Estimates, from a fitted model

Example 2.3. InH₇N₃S₂ has an ML-estimated linear thermal expansion coefficient of 20.1 10⁻⁶/K.